Within ML-DFT-r2SCAN, the Mg impurity in Pt at T = 450 K is found to have a grain boundary segregation free energy of 0.0 eV.
NiZr2P2 (P63/mmc) was studied in ML-DFT-r2SCAN, where its predicted Eg equals 0.0 eV.